crystal	space group	method	remark	highest-frequency Γ mode without LO–TO splitting [cm^-1]
Ba7HfN6	Pbcn	ML-r²SCAN+rVV10	without LO-TO splitting	633